Learned estimates of DFT results for possibly hypothetical materials (not first-principles results)

crystal, symmetry, functional, remark, log moment slope with log volume
TiGaFe24Cu7N7, P-3m1, ML-r²SCAN, -, 0.73
Er5Co3Si2BiAs2, C2/m, ML-r²SCAN, 4f moments left out, 3.05
ordered Mn2AlGe0.5Si0.5, "P-4m2, No. 115", ML-r²SCAN, -, 1.25
Al2Ni9Cr, "P4/mmm, No. 123", ML-r²SCAN, -, 2.01